Estimated by a model fitted to DFT

According to ML-estimated r²SCAN+rVV10, the TaC(110)/Fe(110) interface (remark: this method has passed no lab check, and failed one on pairs that react) has an interface separation energy of 4.74 J m⁻². According to ML-estimated r²SCAN+rVV10, Ta2Si(101) (I4/mcm) on Co2FeAl(100) (Fm-3m) has a work of separation per unit area of 4.53 J m⁻². According to ML-estimated r²SCAN+rVV10, Au(111) (Fm-3m) on TiIr3(111) (Pm-3m) has a work of separation per unit area of 3.37 J m⁻². According to ML-estimated r²SCAN+rVV10, InAs(100) (F-43m) on InGaAs2(100) (P-4m2) [zincblende (110)] has a work of separation per unit area of 1.24 J m⁻².